# Values estimated by a neural network for known or invented materials (not first-principles results)

Calculations on Pt₂Np₂ZrMg₂O₁₄ (space group P1̄) with ML-r2SCAN0 yield a static dielectric constant ε0 of 15.0.

Calculations on SnSr₄F₁₀ (space group C222₁) with ML-r2SCAN+U and HSE06 yield a static dielectric constant ε0 of 12.6.

With ML-r2SCAN, we obtain for Sr₂SiS₄ (space group I4/mcm) a static dielectric constant ε0 of 11.8.

Calculations on SnBrF (space group P4/nmm) with ML-PBEsol+U yield a static dielectric constant ε0 of 66.